Q: What does ML-r²SCAN give for Sm9Y6Zr4Ti2Bi3 [Cm]?
A: The shear modulus is 29.7 GPa.